Estimated by a model fitted to DFT

With ML-estimated HSE06 hybrid DFT, we obtain for a Mg-for-Ga substitution paired with a Te-for-O substitution in monoclinic Ga2O3 (remark: shallow levels aren't counted) a transition level below conduction band (+4/+3) of 3.65 eV.
With ML-predicted HSE06 hybrid DFT, we obtain for a Lu-for-Ga substitution paired with a Ga monovacancy in wurtzite GaN (space group P63mc, hexagonal) (remark: shallow levels aren't counted) a transition level below conduction band (-1/-2) of 1.38 eV.
Calculations on a B-for-Ge substitution paired with a Ni interstitial in alpha-quartz GeO2 with ML-estimated HSE06 hybrid DFT (remark: shallow levels aren't counted) yield a transition level below conduction band (+1/0) of 2.06 eV.
Calculations on Fe on Si's site next to a vacancy of Si in β-Si3N4 (space group P63/m) with surrogate HSE06 hybrid DFT (remark: shallow levels aren't counted) yield a transition level below conduction band (-5/-6) of 0.59 eV.